Machine-learning estimates, not calculations

[ML-predicted r2SCAN+rVV10] ZnS(0001)A [P63mc]/SrCuAs(0001) [P63/mmc]: interface separation energy = 0.8 J/m²
[ML-predicted r2SCAN+rVV10] Pm-3m AuZn(100) on P63/mmc BaNiO3(11-20) (remark: this method failed a lab check: work of separation): interface separation energy = 1.8 J/m²
[ML-predicted r2SCAN+rVV10] Fm-3m Li2Te(111) on P-3m1 Pr2O2Se(01-11): interface separation energy = 0.6 J/m²
[ML-predicted r2SCAN+rVV10] Pnma Co2Si(101) on P-3m1 Sb2Te(0001): interface separation energy = 2 J/m²
[ML-predicted r2SCAN+rVV10] Yb(110) [Fm-3m]/Cu3Sn(100) [Pmmn]: interface separation energy = 2.1 J/m²
[ML-predicted r2SCAN+rVV10] Fm-3m Pt(100) on R-3m RbSmSe2(10-11) (remark: this method failed a lab check: work of separation): interface separation energy = 1.3 J/m²
[ML-predicted r2SCAN+rVV10] MgAl2O4(111) [Fd-3m]/MgGeN2(010) [Pna21]: interface separation energy = 2.3 J/m²
[ML-predicted r2SCAN+rVV10] NaCl(110) (rock salt structure)/Sr(111) interface (remark: this method failed a lab check: a work of adhesion's change between two substrates): work of interfacial separation per unit area = 0.4 J/m²
[ML-predicted r2SCAN+rVV10] Ni3C(10-14) [R-3c]/TaNi2(001) [I4/mmm]: interface separation energy = 4.4 J/m²
[ML-predicted r2SCAN+rVV10] YGe(111) [Cmcm]/TaAs(001) [I41md]: interface separation energy = 3.4 J/m²
[ML-predicted r2SCAN+rVV10] VP(10-10) [P63/mmc]/Ti2C(100) [Fd-3m]: interface separation energy = 2.6 J/m²
[ML-predicted r2SCAN+rVV10] NbB2(10-11) [P6/mmm]/CaSnO3(01-12) [R-3] (remark: this method failed a lab check: work of separation): interface separation energy = 1.3 J/m²
[ML-predicted r2SCAN+rVV10] Al(111) [Fm-3m]/LaSF(001) [P4/nmm] (remark: this method failed a lab check: work of separation): interface separation energy = 0.7 J/m²
[ML-predicted r2SCAN+rVV10] Au(100) [Fm-3m]/CoPt(101) [P4/mmm]: interface separation energy = 2.9 J/m²
[ML-predicted r2SCAN+rVV10] Pm-3m SrMg(110) on I4/mcm Ta2Ni(110): interface separation energy = 2.4 J/m²
[ML-predicted r2SCAN+rVV10] Fm-3m NdTe(100) on Pm-3m SrTiO3(100) (remark: this method failed a lab check: work of separation): interface separation energy = 1.2 J/m²
[ML-predicted r2SCAN+rVV10] I4/mcm Cr5B3(001) on P21/c XeF4(10-2) (remark: this method failed a lab check: work of separation): interface separation energy = 6 J/m²
[ML-predicted r2SCAN+rVV10] PrHg(110) [Pm-3m]/Mg2Ge(110) [Fm-3m] (remark: this method failed a lab check: work of separation): interface separation energy = 1.6 J/m²
[ML-predicted r2SCAN+rVV10] InP(111)A [F-43m]/KPrS2(0001) [R-3m]: interface separation energy = 0.4 J/m²
[ML-predicted r2SCAN+rVV10] Co2FeGa(100) [Fm-3m]/Pd3Te2(010) [Cmcm]: interface separation energy = 3.1 J/m²
[ML-predicted r2SCAN+rVV10] Pn-3m Ag2O(110) on R-3 NaBiO3(0001): interface separation energy = 0.9 J/m²
[ML-predicted r2SCAN+rVV10] Pb(111) [Fm-3m]/SrGa2Te4(110) [Cccm] (remark: this method failed a lab check: work of separation): interface separation energy = 0.7 J/m²
[ML-predicted r2SCAN+rVV10] W(111) [Pm-3n]/Ti3InN(111) [Pm-3m]: interface separation energy = 4.6 J/m²
[ML-predicted r2SCAN+rVV10] Fm-3m Pt(100) on Pnma Ni2Ge(001): interface separation energy = 4.1 J/m²